Formula  Space group  Functional  Remark  Result
LuMg2BeCuSe5  R-3m  ML-r2SCAN  -  electronic permittivity by r2SCAN 6.88
In₇CuGeAs₂S₁₆  P1  ML-DD-r²SCANH with spin-orbit coupling  -  predicted band gap 1.96 eV
LiAuI₄ in bilayer form  -  ML-r²SCAN+rVV10  this method failed a lab check  work of separation 0.247 J/m²
GeHfPt₂  Fm3̄m  ML-r2SCAN  -  shear modulus 18.4 GPa